Machine-learning estimates, not calculations

tetragonal In(101)/hexagonal Pd$_2$Si(11$\bar{2}$1) was studied in ML-predicted r²SCAN+rVV10, where its interface separation energy equals 1.84 J m-2.
hexagonal Zr$_3$Al$_3$C$_5$(0001)/cubic CaF$_2$(111) was studied in ML-predicted r²SCAN+rVV10 (remark: this method failed a lab check: work of separation), where its interface separation energy equals 0.98 J m-2.
Within ML-predicted r²SCAN+rVV10, tetragonal ZnF$_2$(100)/cubic NaBr(100) is found to have an interface separation energy of 0.36 J m-2.
Within ML-predicted r²SCAN+rVV10, cubic RuAl(111)/monoclinic HfSe$_3$(001) (remark: this method failed a lab check: work of separation) is found to have an interface separation energy of 2.24 J m-2.
Within ML-predicted r²SCAN+rVV10, hexagonal Be(0001)/rhombohedral GaGeTe(0001) (remark: this method failed a lab check: work of separation) is found to have an interface separation energy of 0.3 J m-2.
Within ML-predicted r²SCAN+rVV10, trigonal Ag$_2$F(10$\bar{1}$0)/cubic AlSb(110) (remark: this method failed a lab check: work of separation) is found to have an interface separation energy of 1.28 J m-2.
Within ML-predicted r²SCAN+rVV10, cubic ErAs(100)/trigonal PtTe$_2$(0001) is found to have an interface separation energy of 0.6 J m-2.
Within ML-predicted r²SCAN+rVV10, an YNi₂(100)/BaSnF₆(101̄0) junction (remark: this method failed a lab check: work of separation) is found to have an interface separation energy of 3.51 J m-2.